Crystal & Symmetry & Method & Estimated band gap [eV] \\
\hline
Mg25SnSe27 & Cc & ML-evGW0 & 3.07 \\